All results below come from a machine-learned surrogate that estimates what the named method would give; none is a calculation or measurement. Some random noise has been added.

Turning to the Ag(001)-on-SnO2(101) (rutile structure) interface carrying 3.1 atoms of O per square nanometre (remark: not checked against measurements), the ML-r²SCAN work of separation (relaxed, with the impurity staying on whichever surface gives the lower energy) amounts to 1.15 J/m^2.
In the case of the Ir(001)/ReO3(110) (rhenium trioxide structure) boundary decorated with 11.8 atoms/nm² of F (remark: not checked against measurements), the interfacial work of separation (both surfaces relaxed, impurity retained by the one that binds it more strongly) from ML-r²SCAN is about 0.71 J/m^2.
The entry for a layer of Nb(110) on a substrate of ZrO2(100) (polar orthorhombic hafnia structure) with 7.8e14 atoms/cm² of Al sandwiched between them (remark: this method failed a lab check: a work of adhesion's change between two substrates) records the ML-r2SCAN+rVV10 relaxed work of adhesion as 1.91 J/m^2.
Estimated relaxed film-substrate work of separation for Au(111)/Si-terminated La2SiO5(010) (X1 oxyorthosilicate structure) with 10.5 atoms/nm² of Cl between film and substrate (remark: this method failed a lab check: a work of adhesion's change between two substrates) (ML-r2SCAN+rVV10): 0.8 J/m^2.
Modelling Rh(001) in contact with CaF2(111) (fluorite structure) across an interface containing 3.0 atoms of P per square nanometre (remark: not checked against measurements) with ML-r²SCAN, one finds that the relaxed work of separation (cost per unit area of detaching the film, with the impurity on the more favourable face) is about 0.1 J/m^2.
For the relaxed work of separation (impurity left on the energetically preferred surface) for the CuPd(110)-on-Mo2N(001) (anti-anatase structure) interface carrying 13.9 atoms of H per square nanometre (remark: this method has passed no lab check, and failed one on pairs that react), the ML-r2SCAN+rVV10 value is 2.5 J/m^2.
The ML-r2SCAN+rVV10 value of the relaxed separation energy per unit area for Pb(001) on WSi2(110) (molybdenum disilicide structure) with 1.4e15 F atoms per square centimetre between them (remark: this method has passed no lab check, and failed one on pairs that react) is 1.3 J/m^2.
At the ML-r²SCAN level, the interfacial work of separation for TiSi2(111) (C54 structure) covered first with 7.8 atoms of S per square nanometre and then with CoAl(110) (remark: not checked against measurements) is about 0.8 J/m^2.
The relaxed separation work for TiO2-terminated SrTiO3(001) (cubic perovskite structure) coated with Na(110), with 1.33 ML of C at the boundary (remark: this method failed a lab check: a work of adhesion's change between two substrates), according to ML-r2SCAN+rVV10, is 0.50 J/m^2.
Using ML-r²SCAN, we find that the work of separation for a layer of Rh(001) on a substrate of TiO2(110) (rutile structure) with 3.9 atoms/nm² of S sandwiched between them (remark: not checked against measurements) is 0.26 J/m^2.
Within the ML-r²SCAN approximation, the relaxed separation work for a layer of Au(111) on a substrate of Ti-terminated PbTiO3(100) (tetragonal perovskite structure) with 1 ML of B sandwiched between them (remark: not checked against measurements) takes the value 1.4 J/m^2.
The ML-r2SCAN+rVV10 prediction for the separation energy per unit area (after relaxation, impurity kept on the side that minimizes the energy) of Bi(0001) on GaN(10-10) (wurtzite structure) with 9.1 atoms/nm² of F where the two meet (remark: this method failed its lab check) is 1.0 J/m^2.
The relaxed film-substrate work of separation that ML-r²SCAN assigns to TiN(001) bonded to Ti-terminated TiB2(0001) (aluminium diboride structure) with 1/2 ML of S in between (remark: not checked against measurements) is 1.0 J/m^2.
The predicted relaxed separation energy per unit area for the Mg(0001)-on-TiB(210) (FeB structure) interface carrying C impurities at 1.0e15 cm⁻² (remark: not checked against measurements), using ML-r²SCAN, is about 1.9 J/m^2.
